Predictions of a model fitted to DFT for possibly hypothetical materials

* U2SbN2 (I4/mmm): ML-r²SCAN room-temperature resistivity 84 micro-ohm cm